However they are worded, all statements below give machine-learned estimates of the named method's results, not calculations or measurements. Some random noise has been added.

The entry for the defect formed when a vacancy on the O sublattice captures a single B interstitial in ZrSiO4 (I41/amd) records the surrogate HSE06 binding energy (drop in energy from two distant neutral defects to one neutral pair) as about 2.6 eV.
Based on surrogate HSE06, the pair stabilization energy (energy saved by combining two neutral defects into a neutral complex) for interstitial Co and the O vacancy in adjacent positions in the HfZrO4 (Pc) lattice is estimated at 1.4 eV.
The table lists the surrogate HSE06 cumulative binding energy for a dopant-vacancy complex of composition InTe2V in silicon (remark: all defects neutral) as 7.7 eV.
With exchange and correlation described by surrogate r2SCAN, the work of adhesion (energy per area to part the interface into relaxed surfaces, leaving the impurity where the energy is lower) for Tl(0001) deposited over 7.9e14 atoms/cm² of H on rutile-type MgF2(101) (remark: not checked against measurements) is 0.2 J/m2.
Turning to the In-on-Ge substitution in the first coordination shell of the Te_Ge substitutional defect in germanium, the surrogate HSE06 pair binding strength (energy by which the neutral pair lies below its separate neutral constituents) amounts to about 1.8 eV.
When the nearest-neighbour configuration of Sr on the Ge sublattice and As at a site normally held by Ge in SiGe, ordered as zinc blende (the real alloy is random) is treated with surrogate HSE06, the neutral-pair binding energy is 1.4 eV.
According to surrogate r2SCAN+rVV10, the relaxed separation energy per unit area for the Cu(001)/aluminium diboride-type ScB2(10-11) junction incorporating a sheet density of 7.2e14 N atoms per cm² (remark: this method has passed no lab check, and failed one on pairs that react) equals 2.1 J/m2.
According to surrogate HSE06, the neutral complex binding energy for a single Ti interstitial directly beside the Al interstitial in rhombohedral LaAlO3 equals 0.8 eV.
